# Properties predicted by machine learning for known or invented materials (not simulated directly)

Cu3Se4 [I-43d] by ML-r2SCAN+rVV10 => orientation-averaged linear expansion coefficient α(300 K) 12 ppm/K
PbNi4Ta [F-43m, No. 216] by ML-DFT-r2SCAN => orientation-averaged linear expansion coefficient α(300 K) 12 ppm/K
Ni2In2Sc3Zr [Pm, No. 6] by ML-r2SCAN, quasi-harmonic to first order => average linear CTE at 300 K (r2SCAN) 11 ppm/K
OsInOF5 [P42/mmc, No. 131] by ML-r2SCAN, quasi-harmonic to first order => average linear CTE at 300 K (r2SCAN) 7 ppm/K
Nb3CaO6 [Immm, No. 71] by ML-DFT-r2SCAN => orientation-averaged linear expansion coefficient α(300 K) 6 ppm/K
Ga4Tl2O9 [P3c1, No. 158] by ML-r2SCAN, quasi-harmonic to first order => average linear CTE at 300 K (r2SCAN) 8 ppm/K
Ca4Au3Ga20 [Pm-3n] by ML-r2SCAN, quasi-harmonic to first order => average linear CTE at 300 K (r2SCAN) 17 ppm/K
MnSc2Si [Amm2, No. 38] by ML-DFT-r2SCAN => orientation-averaged linear expansion coefficient α(300 K) 11 ppm/K
Be2SiO4 [I-4] by ML-r2SCAN, quasi-harmonic to first order => average linear CTE at 300 K (r2SCAN) 4 ppm/K
Ag5Cu2Zn6Y2Ca2 [Pmmm, No. 47] by ML-DFT-r2SCAN => orientation-averaged linear expansion coefficient α(300 K) 18 ppm/K
Au6TlMg3Sr3Ra [R3, No. 146] by ML-DFT-r2SCAN => orientation-averaged linear expansion coefficient α(300 K) 18 ppm/K
Ag3Mg [P63/mmc, No. 194] by ML-r2SCAN, quasi-harmonic to first order => average linear CTE at 300 K (r2SCAN) 20 ppm/K